TiPt6Zn5 (space group C2/m), (31-1) surface / ML-r2SCAN / γ_surf 1.58 J m⁻²
non-crystalline Si0.61B0.31Hf0.08OxNy (N/(N+O) = 0.65) / ML-r²SCAN+rVV10 (remark: a learned potential made the glass) / E 158 GPa
In2Ra5SeS6 (space group P212121, no. 19), temperature: 300 / ML-r2SCAN / lattice contribution to the thermal conductivity at 300 K (directional average, single isotope per element, r2SCAN + BTE) 0.76 W/(m·K)
LaPb3/AlGaN2(0001) interface / ML-r²SCAN with HSE06 band edges (remark: this method failed a lab check) / φBn 1.64 eV
Sn2RbK3Te4(20-21) slab (space group P-6, no. 174), from the bulk band edges / ML-r²SCAN+rVV10 / E_vac − E_VBM 3.91 eV
non-crystalline Ta0.43Hf0.36Ga0.21O2.11 / ML-r²SCAN with HSE06's shift (remark: a learned potential made the glass; this method failed a lab check) / estimated Tauc gap energy ET 4.89 eV
non-crystalline Sr0.65Si0.35O1.35 / an ML model of a learned potential / density 3.92 g/cm^3
Be3B2C6 (space group Fmm2, no. 42) / ML-r2SCAN / intrinsic resistivity at 300 K 14.1 uOhm cm